| Crystal | Space group | Functional | Reflectance at the dip minimum [%] |
|---|---|---|---|
| CuNiCa2P2 | P-6m2, No. 187 | ML-r2SCAN | 29.2 |
| Al4CTe5 | C2/m, No. 12 | ML-r2SCAN | 26.7 |
| Ba2Cu3Sn6 | P-62m | ML-r2SCAN | 55.4 |
| PtRh2Y2 | Immm, No. 71 | ML-r2SCAN | 49.8 |
| In4Li | Cmmm, No. 65 | ML-r2SCAN | 79.8 |
| BaCaAu2Al2 | Pmm2 | ML-r2SCAN | 48.2 |
| PtCoSb | F-43m, No. 216 | ML-r2SCAN | 41.1 |
| Al5Cu4Be | P4/mmm, No. 123 | ML-r2SCAN | 69.6 |
| Al7Ni5Ca | Imm2, No. 44 | ML-r2SCAN | 45.1 |
| Zr3Th8Y | Amm2, No. 38 | ML-r2SCAN | 67.6 |
| Mo3Ga2Ca2 | C2/m, No. 12 | ML-r2SCAN | 48.3 |
| Sn5Sr | P6/mmm, No. 191 | ML-r2SCAN | 70.9 |